Surrogate-model predictions

Crystal, Functional, Remark, Work of separation [J/m²]
BiOI(001) (P4/nmm) covered by NiAl(110) (Pm-3m), ML-r2SCAN+rVV10, this method failed a lab check: work of separation, 0.26
MgIn2S4(100) (Fd-3m) covered by Fe(110) (Im-3m), ML-r2SCAN+rVV10, this method failed a lab check: work of separation, 1.85
Ca2SnO4(010) (Pbam) covered by CuAu3(111) (Pm-3m), ML-r2SCAN+rVV10, this method failed a lab check: work of separation, 1.19
Sc2O2S(0001) (P63/mmc) covered by Co2AlSi2(0001) (P-3m1), ML-r2SCAN+rVV10, this method failed a lab check: work of separation, 0.62